{"compound": "BiYO3/AgNbO3 on SrZrO3(001)", "method": "an ML model of a dielectric-dependent hybrid with spin–orbit coupling", "remark": "this method failed a lab check", "valence band offset E_v(BiYO3) − E_v(AgNbO3) [eV]": 0.1}